Surrogate-model predictions

When a pair made of phosphorus incorporated on the hafnium sublattice and tungsten incorporated on the hafnium sublattice in monoclinic HfO2 is calculated with ML-HSE, the complex binding energy (energy released on pairing) for P_Hf′ + W_Hf× -> (P_Hf–W_Hf)′ is 0.2 eV.
When Si on La's site next to Sn on Al's site in rhombohedral LaAlO3 (R-3c) is calculated with ML-HSE, the complex binding energy (energy released on pairing) for Si_La•• + Sn_Al• -> (Si_La–Sn_Al)••• is -0.01 eV.